Estimates for ideal, clean interfaces

At the ML-estimated r2SCAN+rVV10 level, I-4 ZnAl2Te4(100) with a Cmcm NiB(111) overlayer (remark: this method failed a lab check: work of separation) shows an ideal work of separation (W_sep) of 0.29 J m⁻².
At the ML-estimated r2SCAN+rVV10 level, Pm-3m NbRh3(100) with an I4/mcm Ir3Si(001) overlayer shows an ideal work of separation (W_sep) of 7.16 J m⁻².
According to ML-estimated r2SCAN+rVV10, Fd-3m HfMo2(110) with a Fd-3m LiGa(110) overlayer has an ideal work of separation (W_sep) of 3.02 J m⁻².
According to ML-estimated r2SCAN+rVV10, Amm2 BaTiO3(100) with a P-3m1 La2O3(0001) overlayer has an ideal work of separation (W_sep) of 1.58 J m⁻².
According to ML-estimated r2SCAN+rVV10, R-3m Ba2NF(10-14) with a C2/m Ni3Sn4(001) overlayer (remark: this method failed a lab check: work of separation) has an ideal work of separation (W_sep) of 1.12 J m⁻².
At the ML-estimated r2SCAN+rVV10 level, Fd-3m Ag2MoO4(111) with a P-3m1 TiTe2(0001) overlayer (remark: this method failed a lab check: work of separation) shows an ideal work of separation (W_sep) of 0.43 J m⁻².
According to ML-estimated r2SCAN+rVV10, I41/a BaAu2O4(110) with a Pm-3m RuAl(100) overlayer (remark: this method failed a lab check: work of separation) has an ideal work of separation (W_sep) of 3.51 J m⁻².
According to ML-estimated r2SCAN+rVV10, I4/m Nb4N5(100) with a Pm-3m FeRh(110) overlayer has an ideal work of separation (W_sep) of 2.49 J m⁻².
According to ML-estimated r2SCAN+rVV10, P-62m CaAgAs(10-10) with a Pm-3m BaSnO3(100) overlayer has an ideal work of separation (W_sep) of 2.37 J m⁻².
At the ML-estimated r2SCAN+rVV10 level, Ca(111) in contact with Ta-terminated tungsten carbide-structured TaN(10−11) (remark: this method has passed no lab check, and failed one on pairs that react) shows a separation work of 2.28 J m⁻².
At the ML-estimated r2SCAN+rVV10 level, Fd-3m ZrMo2(100) with a Fm-3m Ag(100) overlayer shows an ideal work of separation (W_sep) of 2.76 J m⁻².
According to ML-estimated r2SCAN+rVV10, P212121 BeO2H2(001) with an Im-3m Ta(110) overlayer (remark: this method failed a lab check: work of separation) has an ideal work of separation (W_sep) of 0.85 J m⁻².
According to ML-estimated r2SCAN+rVV10, R-3m Ba3As2O8(0001) with a Fm-3m Pt(110) overlayer (remark: this method failed a lab check: work of separation) has an ideal work of separation (W_sep) of 0.75 J m⁻².
According to ML-estimated r2SCAN+rVV10, P63/mmc Ti2AlC(0001) with a R-3m MoB2(10-14) overlayer has an ideal work of separation (W_sep) of 4.91 J m⁻².
According to ML-estimated r2SCAN+rVV10, Pa-3 PdAs2(100) on Pnma NiSi(111) has an ideal work of separation (W_sep) of 2.23 J m⁻².
At the ML-estimated r2SCAN+rVV10 level, P-3m1 HfTe2(0001) with a P63/mmc Ti3SiC2(0001) overlayer shows an ideal work of separation (W_sep) of 1.93 J m⁻².